| compound | functional | remark | effective work function [eV] |
|---|---|---|---|
| crystalline Mn3Pb in contact with amorphous HfO2, with 7 O/nm² at the interface | ML-r²SCAN | a learned potential made the glass; this method failed a lab check | 4.70 |
| crystalline NiW in contact with amorphous ZrO2 | ML-r²SCAN | a learned potential made the glass; this method failed a lab check | 4.06 |